# Surrogate-model predictions

| Formula | Space group | Functional | Absorption threshold for vertical transitions at α = 1 μm⁻¹ [eV] |
|---|---|---|---|
| Tl2ZnP4O12 | Cc | ML-r2SCAN shifted to the HSE06 gap | 5.92 |